Machine-learning estimates, not calculations

According to ML-predicted HSE06, Y incorporated on the Mo sublattice complexed with Y incorporated on the Mo sublattice (YMo–YMo) in molybdenite (molybdenum(IV) sulfide) (No. 194) (remark: shallow levels aren't counted) has a trap level Et − Ev (2−/−) of 0.39 eV.
At the ML-HSE06 level, As on Ga's site next to In on Ga's site in zinc-blende GaAs (F-43m) shows a binding energy Eb (neutral defects, isolated defects minus complex) of 0.08 eV.
According to ML-r²SCAN, migration of the Au interstitial in wurtzite zinc(II) oxide (No. 186) (charge state -1) has a migration barrier of 0.86 eV.
At the surrogate HSE06 level, Ni on Al's site next to Ti on Al's site in α-Al2O3 (R-3c) shows a binding energy Eb (Ni_{Al}^2- + Ti_{Al}^- → (Ni_{Al}-Ti_{Al})^3-, isolated defects minus complex) of -0.4 eV.
At the estimated HSE06 level, As on N's site next to Si on N's site in wurtzite AlN (P63mc) (remark: shallow levels aren't counted) shows a trap level Et − Ev (−/0) of 2.94 eV.
According to estimated HSE06, As incorporated on the O sublattice complexed with B incorporated on the Hf sublattice (AsO–BHf) in monoclinic hafnium dioxide (No. 14) has a binding energy Eb (As_{O}^- + B_{Hf}^- → (As_{O}-B_{Hf})^2-, isolated defects minus complex) of 1.64 eV.
According to ML-HSE06, Li on Ge's site next to a vacancy of Ge in alpha-quartz GeO2 (P3121) has a binding energy Eb (Li_{Ge}^+ + V_{Ge}^0 → (Li_{Ge}-V_{Ge})^+, isolated defects minus complex) of 3.09 eV.
At the surrogate r²SCAN level, V_{O}-mediated Te_{O} diffusion in bixbyite scandium(III) oxide (No. 206) (charge state 0) shows a migration barrier of 3.16 eV.
According to estimated HSE06, Cl incorporated on the N sublattice complexed with Ge incorporated on the Si sublattice (ClN–GeSi) in Si2N2O (disilicon dinitride oxide) (No. 36) (remark: shallow levels aren't counted) has a trap level Et − Ev (0/2+) of 3 eV.
According to ML-estimated HSE06, As incorporated on the In sublattice complexed with the In vacancy (AsIn–VIn) in zinc-blende indium(III) phosphide (remark: shallow levels aren't counted) has a trap level Et − Ev (0/+) of 0.26 eV.
According to ML-HSE06, C incorporated on the Zr sublattice complexed with a Cu interstitial (C_{Zr}–Cu_{i}) in monoclinic zirconium oxide (No. 14) has a binding energy Eb (Fermi level at the host's own trapped hole's level, isolated defects minus complex) of 0.56 eV.
According to ML-predicted r²SCAN, migration of the Te interstitial in hexagonal lanthanum(III) oxide (No. 164) (charge state -2) has a migration barrier of 0.99 eV.
According to ML-estimated r²SCAN, V_{Si}-mediated Mo_{Si} diffusion in 3C-carborundum (No. 216) (charge state +1) has a migration barrier of 5.41 eV.
At the ML-estimated HSE06 level, Na incorporated on the Zn sublattice complexed with Y incorporated on the Zn sublattice (NaZn–YZn) in sphalerite (zinc(II) sulfide) shows a binding energy Eb (neutral defects, isolated defects minus complex) of 3.71 eV.
At the ML-HSE06 level, interstitial Be next to interstitial F in cubic BAs (F-43m) shows a binding energy Eb (neutral defects, isolated defects minus complex) of 0.49 eV.
According to estimated HSE06, B incorporated on the Ti sublattice complexed with a Cu interstitial (B_{Ti}–Cu_{i}) in anatase titania (No. 141) has a binding energy Eb (B_{Ti}^- + Cu_{i}^+ → (B_{Ti}-Cu_{i})^0, isolated defects minus complex) of 0.84 eV.